Estimated by a model fitted to DFT

| compound | symmetry | case | theory | remark | -1/-2 ionization level above the VBM [eV] |
|---|---|---|---|---|---|
| wurtzite AlN | P63mc | first-neighbour pair formed by Mn occupying one Al site and an empty N lattice site | ML-predicted HSE06 | shallow levels aren't counted | 5.11 |